tetragonal Mn₂TaCo intermetallic (P4/mmm, tetragonal) by ML-r2SCAN meta-GGA => interband ε_2 at 2 eV 26.4
monoclinic Ca₃I₃Br₂Cl (P2₁/c, monoclinic) by ML-r²SCAN+rVV10 shifted to the HSE06 gap => E_onset (direct absorption, α = 1/μm) 5.39 eV
GaAs₀.₀₆₂₅Sb₀.₉₃₇₅/In₀.₇₅Al₀.₂₅As heterojunction on a (001) In₀.₇₅Ga₀.₂₅As substrate by ML-HSE06 + spin-orbit coupling => predicted energy gap of the second layer 0.84 eV
rhombohedral Cu₃NiO₆H₆F₂ (R-3m, rhombohedral) by ML-r²SCAN+U => phonon zero-point energy E_ZP 146 meV per atom
Rb3Sc3ZrSe8 (R-3m) by ML-r2SCAN meta-GGA => dE_g/dP -40 meV/GPa
ScLaO3 (R-3), interstitial H, in the growth that favours it most by ML-r²SCAN with HSE06 band edges (remark: further charges may be stable) => E_form at the VBM (q = +1) -1.91 eV
K2NaZn3As3O12 (P63) by ML-r2SCAN meta-GGA => predicted direct band gap with SOC 3.62 eV
tetragonal aluminum chromium rhodium oxide AlCrRhO₆ (P4₂nm, tetragonal) by ML-r2SCAN meta-GGA (remark: probably metallic, and in good metals electrons carry most of the heat) => lower limit of lattice thermal conductivity 2.19 W/(m·K)